crystal, method, remark, result
β-Al0.25In0.5Ga1.25O3/β-Ga2O3 heterojunction on β-Ga2O3(−201), an ML model of a dielectric-dependent hybrid + SOC, this method failed a lab check, conduction band discontinuity ΔEc (positive if higher in β-Ga2O3) 0.04 eV
β-Al1.25In0.25Ga0.5O3/β-(Al0.375Ga0.625)2O3 heterojunction on β-Al0.25Ga1.75O3(010), an ML model of a dielectric-dependent hybrid + SOC, this method failed a lab check, conduction band discontinuity ΔEc (positive if higher in β-Al0.75Ga1.25O3) 0.05 eV
β-Al1.25In0.25Ga0.5O3/β-AlIn0.25Ga0.75O3 heterojunction on β-Ga2O3(010), an ML model of a dielectric-dependent hybrid + SOC, this method failed a lab check, conduction band discontinuity ΔEc (positive if higher in β-AlIn0.25Ga0.75O3) -0.13 eV
CaSnO3/LaAl0.5In0.5O3 on Ba0.5Sr0.5TiO3(001), an ML model of a dielectric-dependent hybrid + SOC, this method failed a lab check, conduction band discontinuity ΔEc (positive if higher in LaAl0.5In0.5O3) 2.05 eV